ML-r2SCAN+U shifted to the HSE06 gap gives TiGe2O6 (space group P42/mnm, tetragonal) an ideal solar conversion efficiency of a 0.5 micron thick PV cell without phonon-assisted absorption of 0 %.